Neural-network predictions for real and hypothetical materials (not first-principles results)

ZrH2(101) (I4/mmm)/Si(100) (Fd-3m) interface, fit 4 by ML-r²SCAN+rVV10 (remark: this method failed a lab check) => work of separation 2.12 J/m²
amorphous Al61Ti28Mg11 oxide by ML-r²SCAN+rVV10 (remark: a learned potential made the glass) => formation energy -3.23 eV/atom
bilayer InS by ML-r²SCAN+rVV10 (remark: this method failed a lab check) => work of separation 0.244 J/m²
Sr3CuNb2O9 (#12) by ML-r2SCAN => mean lattice thermal conductivity with one isotope of each element at 300 K by the Boltzmann equation in r2SCAN 2.50 W/(m K)
Ga3CrO6 (I-4m2), (101) surface, from the bulk band edges by ML-HSE06 => ionization energy 7.41 eV
Fr2BaSrI6 (P-3c1) by ML-r2SCAN => electronic permittivity by r2SCAN 3.07
La4NiGa3 (110) (#25) by ML-RPBE => adsorption energy of H by RPBE -0.69 eV
Ba(BF4)2 (11-2) (#12) by ML-r2SCAN => ionization energy 9.79 eV
Ti2In5 on top of GaP(100) by ML-r2SCAN => interface energy 0.70 J/m²
bilayer LaAgAs2Se6 by ML-r²SCAN+rVV10 (remark: this method failed a lab check) => work of separation 0.294 J/m²
Sc4ZrPd (#59) by ML-r2SCAN => shear modulus 32.6 GPa
Tl3YSc2Te6 (#12) by ML-GW (G0W0 from r²SCAN) => estimated band gap 1.08 eV
LiInC (R-3m) by ML-r²SCAN+rVV10 => bulk modulus 77 GPa
FeSe (#15), temperature: 300 K by ML-r²SCAN+U => isotopically pure lattice thermal conductivity 2.84 W/(m K)
AlGaAs (31.25% Al)–GaPSb (75% Sb) heterointerface grown on AlP(001) by ML-HSE06 + spin-orbit coupling (remark: this method failed a lab check) => electron barrier from the first layer into the second -0.30 eV
InGaAs (62.5% In)–InP heterointerface grown on Al0.9375Ga0.0625Sb(110) by ML-HSE06 + spin-orbit coupling (remark: this method failed a lab check) => hole barrier from the first layer into the second 0.35 eV